compound & symmetry & system & functional & E$_{surf}$ [J/m2] \\
\hline
francium chloride & Fm$\bar{3}$m, no. 225 & (1 0 0) face & ML-r2SCAN meta-GGA & 0.10 \\
Mg$_{2}$SiO$_{3}$ & P2$_{1}$2$_{1}$2$_{1}$, no. 19 & (0 1 0) face & ML-r2SCAN meta-GGA & 0.90 \\
Rh$_{3}$Sn$_{4}$ & Pnma, no. 62 & (0 1 1) face & ML-r2SCAN meta-GGA & 1.00 \\
ErScIn & P6$_{3}$/mmc, no. 194 & (0001) face & ML-r2SCAN meta-GGA & 1.27 \\
CuMnSiO$_{4}$ & F222, no. 22 & (0 1 1) face & ML-r2SCAN+U & 0.96 \\
Ce3Cu3Sb4 & I-43d & (111) surface & ML-r2SCAN meta-GGA & 1.08 \\
Nb$_{3}$B$_{2}$ & P4/mbm, no. 127 & (1 1 0) face & ML-DFT (PBEsol) & 3.49 \\
GdNiIn$_{2}$ & Cmmm, no. 65 & (1 3 1) face & ML-r2SCAN meta-GGA & 1.06 \\